Within ML-DFT-r2SCAN, Nb2InS in P63/mmc is found to have a formation energy of -0.6 eV/atom.

Within ML-r2SCAN+rVV10, hexagonal Sc$_2$BiP (scandium bismuth phosphide) in No. 194 is found to have a formation energy of -1.3 eV/atom.

rhombohedral chromium diarsenide in No. 166 was studied in ML-DFT-r2SCAN, where its formation energy equals -0.2 eV/atom.

Within ML-r2SCAN+rVV10, triclinic Cl2 H12 O2 Si15 in No. 2 is found to have a formation energy of -0.3 eV/atom.

rhombohedral SrCaPdAl intermetallic in No. 160 was studied in ML-DFT-r2SCAN, where its formation energy equals -0.5 eV/atom.

Ac5Rh2O12 in C2/m was studied in ML-DFT-r2SCAN, where its formation energy equals -2.8 eV/atom.

Within ML-r2SCAN+rVV10, CrSb2S6 in C2/m is found to have a formation energy of -0.4 eV/atom.

tetragonal MnAu$_5$Zn$_4$ intermetallic in No. 123 was studied in ML-DFT-r2SCAN, where its formation energy equals -0.2 eV/atom.